Estimated by a model fitted to DFT

formula; method; W_sep [J m⁻²]
film of Pd (100) on Pb (100); estimated r²SCAN+rVV10; 2.87
film of Ge (110) on LiBr (100); estimated r²SCAN+rVV10; 0.31
film of ZrSiO4 (110) on GaO2H (100); estimated r²SCAN+rVV10; 1.24
P-62m TaN(10-10) on Fm-3m Ag(100); estimated r²SCAN+rVV10; 2.61